A fitted model's guesses for known or invented materials (not simulated directly):

When monoclinic Bi7Sc7HfBa7Se6 (space group No. 4) is calculated with ML-r2SCAN+rVV10, the ρ × λ (worst axis) is 203 ×10⁻¹⁶ Ω m².
When SrCa2Cu2 (space group P212121) is calculated with ML-r2SCAN, the ρ × λ (worst axis) is 33.5 ×10⁻¹⁶ Ω m².
When rhombohedral ordered In4.5Al0.5Ag (space group No. 146) is calculated with ML-r2SCAN, the ρ × λ (worst axis) is 13.6 ×10⁻¹⁶ Ω m².
When monoclinic In3ZnCa3 (space group No. 12) is calculated with ML-r2SCAN, the ρ × λ (worst axis) is 44.0 ×10⁻¹⁶ Ω m².
When tetragonal YSr2C (space group No. 122) is calculated with ML-r2SCAN, the ρ × λ (worst axis) is 70 ×10⁻¹⁶ Ω m².
When tetragonal AgPd9Pt2 (space group No. 123) is calculated with ML-r2SCAN, the ρ × λ (worst axis) is 10.0 ×10⁻¹⁶ Ω m².
We ran ML-r2SCAN on tetragonal SnMnCo2 (space group No. 123) and found that its ρ × λ (worst axis) is 20.1 ×10⁻¹⁶ Ω m².
We ran ML-r2SCAN on orthorhombic Rh4Y5 (space group No. 62) and found that its ρ × λ (worst axis) is 40.5 ×10⁻¹⁶ Ω m².
We ran ML-r2SCAN on rhombohedral ZnCo4Hf3 (space group No. 166) and found that its ρ × λ (worst axis) is 22.0 ×10⁻¹⁶ Ω m².
We ran ML-r2SCAN+rVV10 on hexagonal PtYBa2 (space group No. 194) and found that its ρ × λ (worst axis) is 46.0 ×10⁻¹⁶ Ω m².
When Ti6Ir2In (space group C2/m) is calculated with ML-r2SCAN, the ρ × λ (worst axis) is 30.8 ×10⁻¹⁶ Ω m².
We ran ML-r2SCAN on SrTi5AlNiPt9 (space group P4/mmm) and found that its ρ × λ (worst axis) is 54 ×10⁻¹⁶ Ω m².
When Ca2Rh3Si2 (space group C2/m) is calculated with ML-r2SCAN, the ρ × λ (worst axis) is 44.5 ×10⁻¹⁶ Ω m².
When orthorhombic MnTiB2 (space group No. 38) is calculated with ML-r2SCAN, the ρ × λ (worst axis) is 27.5 ×10⁻¹⁶ Ω m².
We ran ML-r2SCAN+rVV10 on tetragonal TiY3As (space group No. 140) and found that its ρ × λ (worst axis) is 63 ×10⁻¹⁶ Ω m².
When monoclinic FeAl2Si4 (space group No. 12) is calculated with ML-r2SCAN, the ρ × λ (worst axis) is 53 ×10⁻¹⁶ Ω m².
When orthorhombic Pt3Ir3Ca2 (space group No. 47) is calculated with ML-r2SCAN, the ρ × λ (worst axis) is 12.6 ×10⁻¹⁶ Ω m².
We ran ML-r2SCAN on tetragonal Au4Pd12CuCa5Rb (space group No. 123) and found that its ρ × λ (worst axis) is 33.5 ×10⁻¹⁶ Ω m².
When triclinic Pt4Pd6SnFe8 (space group No. 1) is calculated with ML-r2SCAN, the ρ × λ (worst axis) is 17.6 ×10⁻¹⁶ Ω m².
When V3Ir2O3F2 (space group Pmmm) is calculated with ML-r2SCAN+rVV10, the ρ × λ (worst axis) is 207 ×10⁻¹⁶ Ω m².
We ran ML-r2SCAN on monoclinic PdIrRh6 (space group No. 12) and found that its ρ × λ (worst axis) is 6.6 ×10⁻¹⁶ Ω m².
We ran ML-r2SCAN on trigonal Sn3InRh4Ba2 (space group No. 162) and found that its ρ × λ (worst axis) is 43.9 ×10⁻¹⁶ Ω m².
When tetragonal ZnPd12La3 (space group No. 123) is calculated with ML-r2SCAN, the ρ × λ (worst axis) is 29.3 ×10⁻¹⁶ Ω m².
When trigonal ScInTe2 (space group No. 164) is calculated with ML-r2SCAN+rVV10, the ρ × λ (worst axis) is 204 ×10⁻¹⁶ Ω m².